{"compound": "Ti2Ru2Ba", "space_group": "#62", "method": "ML-r2SCAN", "maximum ρλ over the transport axes [×10⁻¹⁶ Ω m²]": 48}
{"compound": "Rh2Ag3Co6Ti2Ca10", "space_group": "#123", "method": "ML-r2SCAN", "Poisson ratio (ν)": 0.28}
{"compound": "PdCrSi", "space_group": "#189", "method": "ML-r2SCAN", "imaginary part of the interband dielectric function at 1.25 eV": 25}
{"compound": "InY3O6", "space_group": "#148", "system": "N on the O site, growth conditions most conducive to defect formation", "method": "ML-r2SCAN with HSE06 band edges", "remark": "further charges may be stable", "energy of formation for net charge 0 with the electron chemical potential at the VBM [eV]": 3.4}
{"compound": "Pd2CuP2O8", "space_group": "#135", "method": "ML-r2SCAN+U", "maximum spin moment within an atomic sphere [Bohr magnetons]": 0.7}
{"compound": "HfFCuGa2", "space_group": "I-4m2", "method": "ML-r2SCAN", "imaginary part of the interband dielectric function at 0.75 eV": 26}
{"compound": "RbK3Br4O12", "space_group": "#15", "method": "ML-r2SCAN with spin–orbit coupling", "r2SCAN band gap with spin-orbit coupling [eV]": 4.3}
{"compound": "Co2Ga3", "space_group": "I4/mmm", "method": "ML-r2SCAN", "TD [K]": 415}
{"compound": "BiFe2Mg12As", "space_group": "#113", "method": "ML-r2SCAN", "Q_LSP (−ε′/ε″) at 633 nm": 0.2}
{"compound": "MnTaNi2", "space_group": "#194", "method": "ML-r2SCAN", "real part ε1 of the complex permittivity for 633 nm light": 9}
{"compound": "Mn2SeO", "space_group": "#221", "method": "ML-r2SCAN", "atomization energy per atom [eV per atom]": 4.2}
{"compound": "NiNbSb2", "space_group": "#62", "method": "ML-r2SCAN", "imaginary part of the interband dielectric function at 0.5 eV": 54}